Surrogate-model predictions

With ML-r2SCAN+rVV10, we obtain for P63/mmc BaNiO3(10-10) on P21212 As2SO6(001) a work of separation of 0.56 J/m².
With ML-r2SCAN+rVV10, we obtain for CoB(110) [Pnma] on a ThOS(001) [P4/nmm] substrate (remark: this method failed a lab check: work of separation) a work of separation of 1.49 J/m².